Estimates from a network trained on simulations (not simulated directly)

ML-DFT (r2SCAN) run on Ca3Nb4Ga7Au [P63mc] finished: bulk modulus = 100 GPa
ML-DFT (r2SCAN) run on K2CeSb2S6 [C2/m], V_Sb^× defect, Sb-rich finished: formation energy = 2.5 eV
ML-r²SCAN+rVV10 run on Na2AlTaO5 [Cc], V_Ta^× defect, Ta-rich finished: formation energy = 15.9 eV
ML-r²SCAN+rVV10 with HSE06 band edges run on barium sulfate (001)/iron(110) interface finished: electron barrier = 3.6 eV
ML-r²SCAN+rVV10 run on ZrO2-terminated barium zirconate (001)/CuPd(110) interface (remark: this method failed a lab check) finished: work of separation = 1.3 J/m²
ML-r²SCAN+rVV10 with HSE06 band edges run on Pt3Sn(111) on BaO(110) (rock salt structure) finished: electron barrier = 1.2 eV
ML-hybrid DFT (HSE06) run on AgFeCO4 [Pna21] finished: predicted band gap = 3.0 eV
ML-r²SCAN+rVV10 run on glassy tantalum hafnium oxide (Ta0.98Hf0.02O2.49) (remark: a learned potential made the glass) finished: Young's modulus = 93 GPa
ML-HSE06 with spin–orbit coupling run on gallium antimonide–InAs0.8125P0.1875 heterointerface, coherently strained to (001)-oriented InP (remark: this method failed a lab check) finished: hole barrier from the first layer into the second = 0.8 eV
ML-r²SCAN+rVV10 with HSE06 band edges run on cubic strontium telluride (100)/hexagonal indium nitride (11-20) interface, lattice match 2 finished: valence offset (film less substrate) = 0.5 eV
ML-r²SCAN with HSE06 band edges run on Mg2Ge3O8 [C2/m], Cl_O defect, at the chemical potential limit most favorable to the defect (remark: further charges may be stable) finished: formation energy with Fermi level in mid gap = 1.4 eV
ML-DFT (r2SCAN) run on Ba2SrGe6 [Immm], (012) surface finished: work function = 3.0 eV
ML-r²SCAN with HSE06 band edges run on Zn2HfO4 [P42/nmc], Hf_i defect, at the chemical potential limit most favorable to the defect (remark: further charges may be stable) finished: formation energy with Fermi level in mid gap = 0.7 eV
ML-r²SCAN+U run on Ba4Ca2Nb2Fe4O17 [P21] finished: electron effective mass = 6 m_e
ML-r²SCAN+rVV10 run on hexagonal zirconium diboride (10-11)/monoclinic tantalum trisulfide (10-1) stack (remark: this method failed a lab check) finished: work of separation = 1.3 J/m²
ML-HSE06 with spin–orbit coupling run on In0.125Ga0.875As0.5625Sb0.4375–aluminum antimonide heterointerface, coherently strained to (001)-oriented InP (remark: this method failed a lab check) finished: electron barrier from the first layer into the second = 0.5 eV
ML-r²SCAN with HSE06 band edges run on Cu3PuS4 [Pmn21], Al_Pu defect, at the chemical potential limit most favorable to the defect (remark: further charges may be stable) finished: formation energy with Fermi level in mid gap = 1.0 eV
ML-DFT (r2SCAN) run on samarium vanadate [P21/c] finished: static dielectric constant = 14
ML-DFT (r2SCAN) run on glassy SiMgON (32.8 at.% Si, 5.3 at.% Mg, 43.9 at.% O and 18 at.% N) (remark: a learned potential made the glass) finished: formation energy = -2.3 eV/atom
ML-DFT (r2SCAN) run on glassy SiAlYZrON (22.9 at.% Si, 5.7 at.% Al, 5 at.% Y, 4.6 at.% Zr, 43.3 at.% O and 18.5 at.% N) (remark: a learned potential made the glass) finished: static dielectric constant = 10
ML-r²SCAN on a learned potential's paths run on beryllium selenide [F-43m], interstitial Be (Be_i) diffusion, ion charge: 2, path: the easiest finished: migration barrier = 0.6 eV
ML-r²SCAN0 run on Cd2Nb2O7 [Ima2] finished: predicted band gap = 4.9 eV
ML-DFT (r2SCAN) run on Sc3Sn2 [P4/mbm] finished: resistivity at 300 K = 72 μΩ cm
ML-DFT (r2SCAN) run on Ca3Nb electrode on a-ZrO2 (remark: a learned potential made the glass; this method failed a lab check) finished: effective work function = 3.5 eV
ML-DFT (r2SCAN) run on O5BN4 [I4/m] finished: mean linear thermal expansion at 300 K = 27 ppm/K
ML-r²SCAN+rVV10 run on amorphous Zr56Se44 at 1.679 g/cm³ (remark: a learned potential made the glass) finished: formation energy = -1.1 eV/atom
ML-DFT (r2SCAN) run on VPd3 [P63/mmc] finished: formation energy = -0.3 eV/atom
ML-DFT (r2SCAN) run on K3La2YSe6 [C2/m], temperature: 300 finished: mean lattice thermal conductivity with one isotope of each element at 300 K by the Boltzmann equation in r2SCAN = 2.6 W/(m K)
ML-r²SCAN with HSE06's shift run on glassy titanium zirconium magnesium oxide (Zr/(Ti+Zr+Mg) = 0.27, Mg/(Ti+Zr+Mg) = 0.1) (remark: a learned potential made the glass; this method failed a lab check) finished: predicted Tauc gap = 4.2 eV
ML-HSE06 on a learned potential's paths run on Ga8As7N [F-43m], Ga migration by the vacancy mechanism, charge: 3, path: the easiest finished: migration barrier = 1.6 eV
ML-r²SCAN+rVV10 with HSE06 band edges run on F-43m ZnS(100) on F-43m InP(110) finished: valence offset (film less substrate) = -0.9 eV
ML-r²SCAN+rVV10 run on CeSBr2 [R-3] finished: hole mass = 5 m_e